{"compound": "monoclinic Be2(NO3)3F", "space_group": "C2", "method": "ML-r²SCAN+rVV10", "cohesive energy [eV/atom]": 4.28}